{"compound": "gold zinc antimonide (Au5ZnSb)", "space_group": "P4/mmm", "method": "ML-DFT-r2SCAN", "plasma frequency ωp [eV]": 6.98}
{"compound": "titanium monosulphide", "space_group": "P-6m2", "method": "ML-DFT-r2SCAN", "direction-averaged coefficient of linear thermal expansion (CLTE) at room temperature [×10⁻⁶ K⁻¹]": 8.2}
{"compound": "β-Al0.75In0.5Ga0.75O3/β-Al1.5In0.25Ga0.25O3 interface grown on β-Al1.5In0.5O3(010)", "method": "an ML model of a dielectric-dependent hybrid with spin–orbit coupling", "remark": "this method failed a lab check", "conduction band offset of the second layer with respect to the first layer [eV]": 1.05}
{"compound": "Sr5Bi3Sb3Pd4", "space_group": "C2221", "method": "ML-DFT-PBEsol", "E_form [eV per atom]": -0.80}
{"compound": "LaPd3Sb2", "space_group": "R3m", "method": "ML-DFT-r2SCAN", "shear elastic modulus [GPa]": 25.7}
{"compound": "F impurity in Ti at T = 700 K", "method": "ML-DFT-r2SCAN", "free energy of grain boundary segregation [eV]": -0.16}
{"compound": "Na5CaB2AuSe16(1 0 0)", "space_group": "I4mm", "system": "from the bulk band edges", "method": "ML-DFT-HSE06", "ionization potential [eV]": 5.64}
{"compound": "lanthanum indium antimonide (LaInSb2)", "space_group": "Pnma", "system": "(0 0 1)-oriented surface", "method": "ML-DFT-r2SCAN", "ΔE_NH3* (r2SCAN) [eV]": -0.86}
{"compound": "hafnium titanium sulfide (Hf2TiS6)", "space_group": "C2/m", "method": "ML-r2SCAN+rVV10", "direction-averaged coefficient of linear thermal expansion (CLTE) at room temperature [×10⁻⁶ K⁻¹]": 16.2}
{"compound": "calcium monotelluride", "space_group": "Fm-3m", "system": "Ca vacancy (Va_Ca) diffusion, ion charge: 2, path: the easiest", "method": "ML-r2SCAN+rVV10 on a learned potential's paths", "diffusion barrier [eV]": 1.63}
{"compound": "Os", "space_group": "P63/mmc", "system": "dilute Co solute", "method": "ML-DFT-r2SCAN", "enthalpy of solution from the pure element [eV]": 0.78}
{"compound": "Sb2Si2O7(1 0 0)", "space_group": "Fdd2", "system": "from the bulk band edges", "method": "ML-DFT-r2SCAN", "ionization potential [eV]": 6.96}
{"compound": "Pt3Sn(111) deposited on Sn-ended Zr2SnC(0001)", "method": "ML-r2SCAN+rVV10", "remark": "this method failed a lab check", "interfacial cleavage energy [J/m2]": 2.84}
{"compound": "Pt2Te3/4H-SiC(0001) Schottky contact", "method": "ML-r2SCAN with HSE06 band edges", "remark": "this method failed a lab check", "φBn [eV]": 1.08}
{"compound": "magnesium cadmium telluride (MgCd2Te3)", "space_group": "Im-3", "method": "ML-r2SCAN and r2SCAN+rVV10", "static dielectric constant ε0": 9.3}
{"compound": "melt-quenched amorphous HfYZrOx (Hf:Y:Zr = 59:25:16)", "method": "ML-r2SCAN+rVV10", "remark": "a learned potential made the glass", "formation energy E_f [eV per atom]": -3.77}
{"compound": "DyCu12Si3Au7", "space_group": "P63/mmc", "method": "ML-DFT-r2SCAN", "remark": "4f levels left out", "predicted VBM–CBM gap [eV]": 0.00}
{"compound": "LuB3O6", "space_group": "Cc", "method": "ML-DFT-r2SCAN", "bulk elastic modulus [GPa]": 76}
{"compound": "melt-quenched amorphous indium titanium tin oxide (Ti/(In+Ti+Sn) = 0.15, Sn/(In+Ti+Sn) = 0.04)", "method": "ML-r2SCAN+rVV10", "remark": "a learned potential made the glass", "density [g/cc]": 6.50}
{"compound": "intermetallic Sc2AgSn", "space_group": "P4/mmm", "method": "ML-DFT-r2SCAN", "plasma frequency ωp [eV]": 3.52}
{"compound": "Ag(111) deposited on YB6(111)", "method": "ML-r2SCAN+rVV10", "remark": "this method failed a lab check", "interfacial cleavage energy [J/m2]": 1.42}
{"compound": "magnesium palladium hafnium telluride (Mg2PdHfTe4)", "space_group": "P-42m", "method": "ML-DFT-r2SCAN", "optical dielectric constant calculated with r2SCAN": 6.59}
{"compound": "Zn4InP2AuN8", "space_group": "P-1", "method": "ML-r2SCAN+rVV10", "effective mass of electrons [m_e]": 0.35}
{"compound": "Li2ClF", "space_group": "P4/nmm", "method": "ML-DFT-r2SCAN", "hole effective mass mp* [m_e]": 2.40}
{"compound": "Cu2SiSeS2", "space_group": "Imm2", "system": "interstitial H, in the growth that favours it most", "method": "ML-r2SCAN with HSE06 band edges", "remark": "further charges may be stable", "defect formation energy E^f for a mid-gap Fermi level [eV]": 1.74}
{"compound": "TmNb12RuPt15Au3", "space_group": "P4/mbm", "method": "ML-DFT-PBEsol", "bulk elastic modulus [GPa]": 238}
{"compound": "CsKPdS2", "space_group": "Imm2", "method": "ML-DFT-r2SCAN", "optical dielectric constant calculated with r2SCAN": 5.25}
{"compound": "mercury rhenium chloride (HgReCl6)", "space_group": "C2", "method": "ML-DFT-HSE06", "predicted VBM–CBM gap [eV]": 2.61}
{"compound": "In0.25Al0.375Ga0.375Sb/In0.8125Al0.1875As0.8125Sb0.1875 interface grown on InP(001)", "method": "ML-HSE06 with spin–orbit coupling", "remark": "this method failed a lab check", "valence band offset of the first layer with respect to the second layer [eV]": 0.57}
{"compound": "dysprosium iron boride (DyFe5B2)", "space_group": "Immm", "method": "ML-DFT-r2SCAN", "shear elastic modulus [GPa]": 102}
{"compound": "LiVO3", "space_group": "R-3", "system": "at 300 K", "method": "ML-DFT-r2SCAN", "lattice contribution to thermal conductivity in the isotopically pure limit [W/(m·K)]": 4.3}
{"compound": "Se9O22", "space_group": "P21/m", "method": "ML-DFT-HSE06", "predicted VBM–CBM gap [eV]": 4.00}